Surrogate-model predictions for materials that may not exist (not calculations)

crystal  space group  theory  result
K3Co(CN)6  P21/c  ML-r2SCAN, averaged at 300 K, over all directions  average hole effective mass 20.5 m_e
SnGeO3  No. 148  ML-HSE06 with spin-orbit coupling where it matters, averaged at 300 K, over all directions  avg. mh* at the HSE06 level 0.52 m_e
UMoO5  No. 54  ML-r2SCAN+U  hole mass 2.84 m_e
AgV2SbS4  No. 8  ML-r2SCAN+rVV10  hole mass 1.55 m_e
CaNpCl6  No. 148  ML-r2SCAN+rVV10  hole mass 18.9 m_e
(H3O)C2O2Br3·5H2O  No. 2  ML-r2SCAN+rVV10  hole mass 8.8 m_e
Zn6In2Ag3P7O29  No. 2  ML-r2SCAN  hole mass 14.7 m_e
BaSrAs2F14  No. 7  ML-r2SCAN  hole mass 22.2 m_e
SrSc2O4  Fd-3m  ML-r2SCAN+U  hole mass 2.10 m_e
CdSiN2  No. 122  ML-r2SCAN  hole mass 1.23 m_e
AcNi6W3O14  No. 136  ML-r2SCAN, without spin-orbit coupling, averaged at 300 K, over all directions  average hole effective mass 6.2 m_e
ZnCd3Bi4O8F4  No. 2  ML-r2SCAN+rVV10  hole mass 4.2 m_e